# Estimates from a network trained on simulations

With ML-DFT (r2SCAN), we obtain for Li3LaAs2 [P1] a G-modulus of 35 GPa.